Compound; Symmetry; Functional; Mean sound speed [km/s]
Al2GeS4; Pnma, No. 62; ML-DFT (r2SCAN); 3.75
LaPtRhIn; Pmma, No. 51; ML-DFT (r2SCAN); 1.88
O4H14CdCl4N2; P2_1/c, No. 14; ML-r2SCAN+rVV10; 2.29
Y4TiPd5; P4/mmm; ML-DFT (r2SCAN); 2.34
Li3(SeO4)F; P2_1/c, No. 14; ML-DFT (r2SCAN); 3.39
La8In; I4/mmm, No. 139; ML-DFT (r2SCAN); 1.66
La2NbAlB8; P4mm, No. 99; ML-DFT (r2SCAN); 5.43
LaNi3Pd5Pt9; P21/m; ML-DFT (r2SCAN); 2.30
La2Zn2Ag; P4/mbm, No. 127; ML-DFT (r2SCAN); 1.71
Ta3B4; I4_1/amd, No. 141; ML-DFT (r2SCAN); 4.57
Ho3Sc2N4; Immm; ML-DFT (r2SCAN); 4.07
B5NiPd4; P4/mmm; ML-DFT (r2SCAN); 3.29
Ag6Ru4PtAu3; I4/mmm, No. 139; ML-DFT (r2SCAN); 2.11
MnAl2CoSiGe; P4/nmm, No. 129; ML-DFT (r2SCAN); 4.20
Ti3Mn; I4/mmm; ML-DFT (r2SCAN); 3.56
Sm2SnS5; P21/m; ML-DFT (r2SCAN); 3.02